Source of all values: a machine-learned model estimating the named method's output, not calculations or measurements. Some random noise has been added.

When Y2O3 (110) coated with V (110), with O at a coverage of 0.92 ML at the boundary (remark: not checked against measurements) is treated with ML-estimated r2SCAN, the impurity-modified work of separation is 1.06 J/m².
Evaluating the work of separation for an overlayer of Ag (001) on tetragonal zirconia-type ZrO2 (001) with Cl at a dose of 9.3e14 cm^-2 at the buried interface (remark: this method failed a lab check: a work of adhesion's change between two substrates) with ML-estimated r2SCAN+rVV10 gives 0.4 J/m².
If ML-estimated r2SCAN is used for the Mo (110)/Si-ended CoSi (111) stack with F at a dose of 3.0e14 cm^-2 between the layers (remark: not checked against measurements), the resulting relaxed work of separation is about 2.57 J/m².
Entry for Cu (001) on MgB2 (10-11) with N at 7.4 atoms per nm² where the two meet (remark: this method has passed no lab check, and failed one on pairs that react): ML-estimated r2SCAN+rVV10 relaxed interfacial work of separation = 1.7 J/m².
ML-estimated r2SCAN predicts the interfacial work of separation for In (101) bonded to Sr-ended SrMoO3 (001) with N at 0.38 monolayer coverage in between (remark: not checked against measurements) to be 0.67 J/m².
Turning to SrO-ended SrTiO3 (001) coated with Cu (111), with O impurities at 6.6e14 cm⁻² at the boundary (remark: this method failed a lab check: a work of adhesion's change between two substrates), the ML-estimated r2SCAN+rVV10 relaxed film-substrate work of separation amounts to about 1.2 J/m².
ML-estimated r2SCAN+rVV10 puts the separation energy per unit area (after relaxation, impurity kept on the side that minimizes the energy) for Ta (110) bonded to Ti2N (111) with Ti at 0.62 monolayer coverage in between (remark: this method has passed no lab check, and failed one on pairs that react) at 3.2 J/m².
The ML-estimated r2SCAN prediction for the relaxed adhesion energy (work per area to split the interface, minimized over which surface keeps the impurity) of VB (101) covered first with 0.14 ML of Mn and then with Sc (0001) (remark: not checked against measurements) is 3.4 J/m².
Next is the Sb (0001)/KMgF3 (110) boundary decorated with Ti at 4.5 atoms per nm² (remark: not checked against measurements), where ML-estimated r2SCAN puts the work of separation at 0.2 J/m².
Property: relaxed work of separation; system: the Ta (110)/tetragonal zirconia-type HfO2 (101) interface after the addition of S at a dose of 3.0e14 cm^-2 (remark: this method failed a lab check: a work of adhesion's change between two substrates); ML-estimated r2SCAN+rVV10 value: 1.04 J/m².
Here the relaxed film-substrate work of separation for the In (101)/Mo2N (100) junction incorporating 13.4 atoms of H per square nanometre (remark: not checked against measurements) is given by ML-estimated r2SCAN as 0.4 J/m².
We report the ML-estimated r2SCAN+rVV10 interfacial work of separation for Ru (0001) deposited over 4.0e14 O atoms per square centimetre on Nb2O5 (111) (remark: this method failed a lab check: a work of adhesion's change between two substrates) as 0.7 J/m².
Turning to the interface between TiN (001) and WSi2 (001) containing O impurities at 9.7e14 cm⁻² (remark: this method has passed no lab check, and failed one on pairs that react), the ML-estimated r2SCAN+rVV10 relaxed adhesion energy (work per area to split the interface, minimized over which surface keeps the impurity) amounts to 2.1 J/m².
Modelling NaTaO3 (001) covered first with 4.7 N atoms per square nanometre and then with Cr (110) (remark: this method failed a lab check: a work of adhesion's change between two substrates) with ML-estimated r2SCAN+rVV10, one finds that the relaxed separation work is about 1.4 J/m².
In the ML-estimated r2SCAN+rVV10 description of the CoAl (110)-on-LiAlO2 (100) interface carrying H impurities at 1.1e15 cm⁻² (remark: this method failed a lab check: a work of adhesion's change between two substrates), the relaxed separation energy per unit area is 0.5 J/m².
The impurity-modified work of separation obtained with ML-estimated r2SCAN+rVV10 for Ni (001) deposited over 12.4 atoms of N per square nanometre on β-gallia-type Ga2O3 (010) (remark: this method failed a lab check: a work of adhesion's change between two substrates) is about 0.5 J/m².
Turning to the Pd (111)/ZnO (10-10) interface with 9.9 atoms/nm² of Cl (remark: this method failed a lab check: a work of adhesion's change between two substrates), the ML-estimated r2SCAN+rVV10 work of separation after relaxation amounts to 0.55 J/m².
Next is the Sn (100)/MoO2 (100) boundary decorated with a sheet density of 8.2e14 Cl atoms per cm² (remark: this method has passed no lab check, and failed one on pairs that react), where ML-estimated r2SCAN+rVV10 puts the separation energy per unit area (after relaxation, impurity kept on the side that minimizes the energy) at 1.2 J/m².
